Compound, Theory, Remark, Predicted Tauc band gap [eV]
melt-quenched amorphous Ag3Se86Te11, ML-r2SCAN with HSE06's shift, a learned potential made the glass; this method failed a lab check, 1.02
amorphous Mg58Ti42 oxide, ML-r2SCAN with HSE06's shift, a learned potential made the glass; this method failed a lab check, 4.38
amorphous Sb31Zr7Se62, ML-r2SCAN with HSE06's shift, a learned potential made the glass; this method failed a lab check, 1.43
melt-quenched amorphous Zr0.55Ti0.38Al0.07O1.965, ML-r2SCAN with HSE06's shift, a learned potential made the glass; this method failed a lab check, 4.31
melt-quenched amorphous As4S54Sb42, ML-r2SCAN with HSE06's shift, a learned potential made the glass; this method failed a lab check, 1.48
"melt-quenched amorphous SiZrOxNy (Si:Zr = 86:14, O:N = 8:92)", ML-r2SCAN with HSE06's shift, a learned potential made the glass; this method failed a lab check, 3.51
"melt-quenched amorphous SiYBOxNy (Si:Y:B = 59:22:19, O:N = 60:40)", ML-r2SCAN with HSE06's shift, a learned potential made the glass; this method failed a lab check, 4.85
amorphous Sn68In13Ti11Ni8 oxide, ML-r2SCAN with HSE06's shift, a learned potential made the glass; this method failed a lab check, 2.69
"melt-quenched amorphous SiTaOxNy (Si:Ta = 61:39, O:N = 90:10)", ML-r2SCAN with HSE06's shift, a learned potential made the glass; this method failed a lab check, 4.43
amorphous Lu74Zr14P12 oxide, ML-r2SCAN with HSE06's shift, a learned potential made the glass; this method failed a lab check, 5.37
"melt-quenched amorphous LaLuOxNy (La:Lu = 51:49, O:N = 87:13)", ML-r2SCAN with HSE06's shift, a learned potential made the glass; this method failed a lab check, 3.44
melt-quenched amorphous Sb16Te60Zn24, ML-r2SCAN with HSE06's shift, a learned potential made the glass; this method failed a lab check, 0.90
amorphous Si60Ge30Zr10 oxide, ML-r2SCAN with HSE06's shift, a learned potential made the glass; this method failed a lab check, 5.98
melt-quenched amorphous Ge35S15Si50, ML-r2SCAN with HSE06's shift, a learned potential made the glass; this method failed a lab check, 1.00
melt-quenched amorphous Ge30S13Se57, ML-r2SCAN with HSE06's shift, a learned potential made the glass; this method failed a lab check, 1.74
amorphous As18Ga14Ge5Te63, ML-r2SCAN with HSE06's shift, a learned potential made the glass; this method failed a lab check, 0.72
amorphous Al60Nb24Te16 oxide, ML-r2SCAN with HSE06's shift, a learned potential made the glass; this method failed a lab check, 4.20
melt-quenched amorphous P18S32Te50, ML-r2SCAN with HSE06's shift, a learned potential made the glass; this method failed a lab check, 0.77
SrO/Y₂O₃-doped SiO₂ glass (16.8 mol% SrO and 4.7 mol% Y₂O₃), ML-r2SCAN with HSE06's shift, a learned potential made the glass; this method failed a lab check, 6.60
amorphous W84Te16 oxide, ML-r2SCAN with HSE06's shift, a learned potential made the glass; this method failed a lab check, 3.85
melt-quenched amorphous Ga0.54Hf0.34Ta0.08Zr0.04O1.77, ML-r2SCAN with HSE06's shift, a learned potential made the glass; this method failed a lab check, 4.77
amorphous Ta61Hf39 oxide, ML-r2SCAN with HSE06's shift, a learned potential made the glass; this method failed a lab check, 4.77
"melt-quenched amorphous HfSiScOxNy (Hf:Si:Sc = 73:19:8, O:N = 45:55)", ML-r2SCAN with HSE06's shift, a learned potential made the glass; this method failed a lab check, 3.38
melt-quenched amorphous In27Sb4Se8Te61, ML-r2SCAN with HSE06's shift, a learned potential made the glass; this method failed a lab check, 0.81
amorphous Si67B26Sb7 oxide, ML-r2SCAN with HSE06's shift, a learned potential made the glass; this method failed a lab check, 5.96
melt-quenched amorphous Ti0.74Sr0.26O1.74, ML-r2SCAN with HSE06's shift, a learned potential made the glass; this method failed a lab check, 4.27
melt-quenched amorphous Ge28Sb21Se51, ML-r2SCAN with HSE06's shift, a learned potential made the glass; this method failed a lab check, 0.91
amorphous As47Ge53, ML-r2SCAN with HSE06's shift, a learned potential made the glass; this method failed a lab check, 0.55
melt-quenched amorphous Ge8Se74Te18, ML-r2SCAN with HSE06's shift, a learned potential made the glass; this method failed a lab check, 1.19
melt-quenched amorphous Hf0.9W0.1O2.1, ML-r2SCAN with HSE06's shift, a learned potential made the glass; this method failed a lab check, 4.31
amorphous Nb93Al7 oxide, ML-r2SCAN with HSE06's shift, a learned potential made the glass; this method failed a lab check, 4.17
melt-quenched amorphous Al0.74Sc0.26O1.5, ML-r2SCAN with HSE06's shift, a learned potential made the glass; this method failed a lab check, 5.89